Estimates only: a machine-learned model predicted what each named method would give, and no value below is a calculation or measurement. Some random noise has been added.

The short answer is that the estimated r2SCAN dopant segregation energy for a single Au interstitial where W (bcc) meets Si(001) (remark: an idealized interface) is -2.8 eV.
If estimated HSE06 is used for SrTiO3 (I4/mcm) with H on the O sublattice sitting right next to a vacant Ti site, the resulting pair dissociation energy (energy needed to split the neutral pair into isolated neutral defects) is 3.6 eV.
The estimated HSE06 number for the complex binding energy (sum of the two neutral formation energies minus that of the neutral pair) of GaP containing Br occupying one P site and Te substituting for P as nearest neighbours is 0.21 eV.
System: silicon containing Cu on a host lattice site and a substitutional In atom as nearest neighbours; functional: estimated HSE06; complex binding energy (sum of the two neutral formation energies minus that of the neutral pair): 0.8 eV.
The short answer is that the estimated r2SCAN relaxed work of separation for the NiAl(110)/NiSi(111) (MnP structure) boundary decorated with 0.33 ML of S (remark: not checked against measurements) is about 0.73 J/m2.
In the estimated HSE06 description of the Na interstitial directly beside interstitial Nb in Ge, the pair dissociation energy (energy needed to split the neutral pair into isolated neutral defects) is 0.63 eV.
Evaluating the best-site segregation energy (interface minus semiconductor interior) for an interstitial W atom at the Pt2Ge/Si(001) interface (remark: an idealized interface) with estimated r2SCAN gives -1.93 eV.
